# ML estimates for possibly hypothetical materials (not first-principles results)

[ML-r2SCAN on a learned potential's paths] Sr2Zr7O16 (space group R-3), O vacancy (V_O) diffusion, ion charge: -2, path: the easiest: diffusion barrier = 0.93 eV
[ML-r2SCAN on a learned potential's paths] CaTa4Si3SnO19 (space group P2_1/c), Ca vacancy (V_Ca) diffusion, ion charge: 2, path: the easiest: diffusion barrier = 3.17 eV
[ML-r2SCAN+rVV10 on a learned potential's paths] Sc4PS3 (space group P-6m2), P migration by the vacancy mechanism, charge: 3, path: the easiest: diffusion barrier = 2.75 eV
[ML-r2SCAN+rVV10 on a learned potential's paths] ordered AlSb0.25As0.75 (space group P-43m), diffusion of interstitial Al, path: the easiest: diffusion barrier = 0.82 eV
[ML-r2SCAN on a learned potential's paths] NbZn3 (space group Pm-3m), diffusion of interstitial Zn, path: the easiest: diffusion barrier = 0.23 eV
[ML-HSE06 on a learned potential's paths] Y3LuCu2O7 (space group P-1), diffusion of interstitial Y, ion charge: 3, path: the easiest: diffusion barrier = 1.62 eV
[ML-r2SCAN+rVV10 on a learned potential's paths] AlO(NO3) (space group Pca2_1), Al vacancy (V_Al) diffusion, ion charge: -1, path: the easiest: diffusion barrier = 1.54 eV
[ML-r2SCAN on a learned potential's paths] Ca3LaP3 (space group P213), Ca migration by the vacancy mechanism, charge: 3, path: the easiest: diffusion barrier = 0.92 eV
[ML-HSE06 on a learned potential's paths] LiFePtO4 (space group Imma), O vacancy (V_O) diffusion, ion charge: -2, path: the easiest: diffusion barrier = 1.25 eV
[ML-HSE06 on a learned potential's paths] SrTiO3 (space group R3m), Sr vacancy (V_Sr) diffusion, ion charge: 2, path: the easiest: diffusion barrier = 3.88 eV
[ML-r2SCAN on a learned potential's paths] Ti5In3 (space group P6_3/mcm), diffusion of interstitial In, path: the easiest: diffusion barrier = 0.51 eV
[ML-r2SCAN on a learned potential's paths] La5Ge3 (space group P6_3/mcm), Ge vacancy (V_Ge) diffusion, path: the easiest: diffusion barrier = 1.55 eV